These calculated values have been blurred a little, so none is exact

HfO2 [Pca21, No. 29], nitrogen substitutional on oxygen / approximate HSE06 (remark: the host may rearrange around N_O(+5); N_O(+5) may not be converged) / transition level above valence band (+5/+3): 1.01 eV